Machine-learning estimates, not calculations

Within ML-estimated HSE06 hybrid DFT, the (O_i–O_i) defect complex in diamond cubic Si (Fd-3m, no. 227) is found to have a binding energy (positive if they attract) (O_i(0) + O_i(0) → O_i–O_i(0)) of 0.64 eV.